Learned estimates of DFT results for possibly hypothetical materials.

We ran ML-DFT (r2SCAN) on orthorhombic NaAs₅ (Pna2₁) and found that its ΔH_f is -0.20 eV atom⁻¹.